Crystal	Functional	Remark	VBO (Si0.25Ge0.75 relative to Si0.46875Ge0.53125) [eV]
Si0.25Ge0.75/Si0.46875Ge0.53125 on Si0.125Ge0.875(001)	ML-HSE06 + spin-orbit coupling	this method failed a lab check	0.12